# Properties predicted by machine learning for real and hypothetical materials (not first-principles results)

Within ML-r²SCAN+rVV10, hexagonal Nb3Se4(10-10) on β-Ba2TiO4(001) (remark: this method failed a lab check) is found to have a work of separation of 1.11 J/m². tetragonal TaMoN(001) on cubic La2Hf2O7(110) was studied in ML-r²SCAN+rVV10 (remark: this method failed a lab check), where its work of separation equals 1.00 J/m². Fm-3m KI(100) on Pm-3m CsAu(100), fit 2 was studied in ML-r²SCAN+rVV10 (remark: this method failed a lab check), where its work of separation equals 0.33 J/m². Within ML-r²SCAN+rVV10, perovskite YScO3(100) on rhombohedral Y6WO12(01-12), coincidence cell 2 (remark: this method failed a lab check) is found to have a work of separation of 1.77 J/m². trigonal Ag2F(01-11) on half-Heusler YPtSb(110) was studied in ML-r²SCAN+rVV10 (remark: this method failed a lab check), where its work of separation equals 1.86 J/m². rhombohedral NdAlO3(11-20) on cubic GaAs(110) was studied in ML-r²SCAN+rVV10 (remark: this method failed a lab check), where its work of separation equals 1.14 J/m². Within ML-r²SCAN+rVV10, tetragonal TeO2(101) on orthorhombic CsPbBr3(010) (remark: this method failed a lab check) is found to have a work of separation of 0.47 J/m². P63mc MgTe(11-20) on Fm-3m NbN(100) was studied in ML-r²SCAN+rVV10 (remark: this method failed a lab check), where its work of separation equals 0.77 J/m². 4H SiC(0001)A on cubic GaAs(110) was studied in ML-r²SCAN+rVV10 (remark: this method failed a lab check), where its work of separation equals 2.36 J/m². Within ML-r²SCAN+rVV10, cubic BaNbO3(110) on δ-Ni2Si(100) (remark: this method failed a lab check) is found to have a work of separation of 2.01 J/m². Within ML-r²SCAN+rVV10, α-Ti3SiC2(0001) on NaTl-type LiGa(111) (remark: this method failed a lab check) is found to have a work of separation of 2.46 J/m². cubic LaNi2(111) on orthorhombic KAuO2(010) was studied in ML-r²SCAN+rVV10 (remark: this method failed a lab check), where its work of separation equals 1.85 J/m². Within ML-r²SCAN+rVV10, Cmcm La3TaO7(001) on F-43m ZnSe(110) (remark: this method failed a lab check) is found to have a work of separation of 1.03 J/m². Within ML-r²SCAN+rVV10, hexagonal WSe2(0001) on tetragonal AlInAs2(001) [zincblende (100)] (remark: this method failed a lab check) is found to have a work of separation of 0.35 J/m². bcc Li(110) on wurtzite-derived Zn2PN3(100) was studied in ML-r²SCAN+rVV10 (remark: this method failed a lab check), where its work of separation equals 1.73 J/m². Within ML-r²SCAN+rVV10, cubic CrN(100) on cubic GaSb(100) (remark: this method failed a lab check) is found to have a work of separation of 1.04 J/m². Within ML-r²SCAN+rVV10, Pnma SrHfO3(001) on Pnma GdGaO3(001) (remark: this method failed a lab check) is found to have a work of separation of 3.41 J/m². trigonal ZrSe2(0001) on hexagonal LaSeF(10-10) was studied in ML-r²SCAN+rVV10 (remark: this method failed a lab check), where its work of separation equals 0.25 J/m². Fm-3m LaBi(100) on Fd-3m C(100) was studied in ML-r²SCAN+rVV10 (remark: this method failed a lab check), where its work of separation equals 1.95 J/m². Within ML-r²SCAN+rVV10, Pu2C3-type Y2C3(100) on cubic CaSe(100) (remark: this method failed a lab check) is found to have a work of separation of 0.80 J/m². rhombohedral Ba2NF(01-12) on monoclinic MoO2(010) was studied in ML-r²SCAN+rVV10 (remark: this method failed a lab check), where its work of separation equals 1.02 J/m². Within ML-r²SCAN+rVV10, cubic ScPt(110) on monoclinic Y2SiO5(10-1) (remark: this method failed a lab check) is found to have a work of separation of 1.48 J/m². Within ML-r²SCAN+rVV10, hexagonal MoC(10-10) on rhombohedral RbHoSe2(10-14) (remark: this method failed a lab check) is found to have a work of separation of 0.91 J/m². cubic YPt3(111) on orthorhombic V2MoO8(010) was studied in ML-r²SCAN+rVV10 (remark: this method failed a lab check), where its work of separation equals 2.29 J/m². Within ML-r²SCAN+rVV10, monoclinic CuNbO3(110) on cubic BaSnO3(110) (remark: this method failed a lab check) is found to have a work of separation of 1.76 J/m². cubic Li2S(110) on tetragonal Sr2Nb5O9(001) was studied in ML-r²SCAN+rVV10 (remark: this method failed a lab check), where its work of separation equals 0.97 J/m². Within ML-r²SCAN+rVV10, orthorhombic Ca2SnO4(101) on fcc Al(111) (remark: this method failed a lab check) is found to have a work of separation of 1.59 J/m². Within ML-r²SCAN+rVV10, hexagonal Ti(0001) on tetragonal Ba4Sb2O(001) (remark: this method failed a lab check) is found to have a work of separation of 1.35 J/m². rhombohedral NaHF2(01-12) on monoclinic Ta2O5(100) was studied in ML-r²SCAN+rVV10 (remark: this method failed a lab check), where its work of separation equals 0.76 J/m². palmierite-type Sr3V2O8(0001) on orthorhombic SnS(100) was studied in ML-r²SCAN+rVV10 (remark: this method failed a lab check), where its work of separation equals 0.44 J/m². Within ML-r²SCAN+rVV10, tetragonal SrMoO4(001) on cubic Si(110), coincidence cell 2 (remark: this method failed a lab check) is found to have a work of separation of 1.08 J/m². tetragonal Sn(100) on monoclinic TaON(100) was studied in ML-r²SCAN+rVV10 (remark: this method failed a lab check), where its work of separation equals 0.71 J/m².